Calculated results with some random noise added

| compound | space group | system | method | remark | result |
|---|---|---|---|---|---|
| baddeleyite-type hafnium oxide | - | barium–tungsten complex (Ba_Hf–W_Hf) | approximate HSE06 hybrid DFT | - | pairing energy (positive means attraction) for Ba_Hf′′ + W_Hf^•• → (Ba_Hf-W_Hf)^× 1.55 eV |
| wurtzite AlN | P63mc | Be on Al's site next to Sc on Al's site | approximate HSE06 hybrid DFT | - | pairing energy (positive means attraction) for neutral defects -0.23 eV |
| diamond cubic Si | Fd-3m | In on Si's site next to interstitial O | approximate HSE06 hybrid DFT | - | pairing energy (positive means attraction) for neutral defects -0.26 eV |
| 4H-silicon carbide | - | titanium–fluorine complex (Ti_Si–F_i) | approximate HSE06 hybrid DFT | - | pairing energy (positive means attraction) for Fermi energy at the conduction band edge 0.77 eV |
| 2H-molybdenum disulfide | P63/mmc | vacancy–vacancy complex (V_S–V_S) | approximate HSE06 hybrid DFT | - | pairing energy (positive means attraction) for V_S′ + V_S^× → (V_S-V_S)′ -0.11 eV |
| α-quartz silica | - | magnesium–sodium complex (Mg_Si–Na_i) | approximate HSE06 hybrid DFT | the host may rearrange around Mg_Si–Na_i(+1); the host may rearrange around Mg_Si(0) | pairing energy (positive means attraction) for Mg_Si^× + Na_i^• → (Mg_Si-Na_i)^• 1.35 eV |
| wurtzite gallium nitride | - | carbon–vacancy complex (C_N–V_Ga) | approximate HSE06 hybrid DFT | C_N–v_Ga can rearrange into a lower defect | pairing energy (positive means attraction) for C_N′ + V_Ga′′ → (C_N-V_Ga)′′′ -0.41 eV |
| beta-Ga2O3 | C2/m | Cl on O's site next to Fe on Ga's site | approximate HSE06 hybrid DFT | - | pairing energy (positive means attraction) for neutral defects 1.09 eV |
| HfZrO4 | Pc | La on Hf's site next to N on O's site, an ordered alloy | approximate HSE06 hybrid DFT | La_Hf–N_O(+4) has rearranged away from the named sites; La_Hf–N_O(+4) may not be converged; the host may rearrange around N_O(+5); N_O(+5) may not be converged | pairing energy (positive means attraction) for La_Hf′ + N_O^••••• → (La_Hf-N_O)^•••• 1.49 eV |
| rhombohedral LaAlO3 | R-3c | F on O's site next to a vacancy of O | approximate HSE06 hybrid DFT | - | pairing energy (positive means attraction) for neutral defects -0.45 eV |
| InGaZnO4 | P2/m | Li on Zn's site next to N on O's site, an ordered alloy | approximate HSE06 hybrid DFT | N_O(+4) may not be converged | pairing energy (positive means attraction) for Li_Zn′ + N_O^•••• → (Li_Zn-N_O)^••• 1.42 eV |
| α-alumina | - | gallium–yttrium complex (Ga_Al–Y_Al) | approximate HSE06 hybrid DFT | - | pairing energy (positive means attraction) for neutral defects 0.05 eV |
| cubic scandium oxide | - | nitrogen–zirconium complex (N_O–Zr_Sc) | approximate HSE06 hybrid DFT | - | pairing energy (positive means attraction) for N_O′ + Zr_Sc′ → (N_O-Zr_Sc)′′ -0.08 eV |
| zinc-blende GaAs | F-43m | Cu on Ga's site next to Sn on Ga's site | approximate HSE06 hybrid DFT | - | pairing energy (positive means attraction) for Cu_Ga′ + Sn_Ga^• → (Cu_Ga-Sn_Ga)^× 0.43 eV |
| tetragonal strontium titanate | I4/mcm | magnesium–niobium complex (Mg_Ti–Nb_Ti) | approximate HSE06 hybrid DFT | sensitive to the host's soft mode; the perfect host can distort, which the reference lacks; the host may rearrange around Mg_Ti–Nb_Ti(+1); the host may rearrange around Mg_Ti(0) | pairing energy (positive means attraction) for Mg_Ti^× + Nb_Ti^• → (Mg_Ti-Nb_Ti)^• -0.16 eV |
| monoclinic zirconia | P21/c | carbon–fluorine complex (C_O–F_O) | approximate HSE06 hybrid DFT | C_O–F_O(+7) may not be converged; C_O(+6) may not be converged | pairing energy (positive means attraction) for C_O^•••••• + F_O^• → (C_O-F_O)^••••••• -1.12 eV |
| B4 zinc oxide | - | nitrogen–vacancy complex (N_O–V_Zn) | approximate HSE06 hybrid DFT | N_O–v_Zn can rearrange into a lower defect | pairing energy (positive means attraction) for N_O^• + V_Zn^× → (N_O-V_Zn)^• 3.74 eV |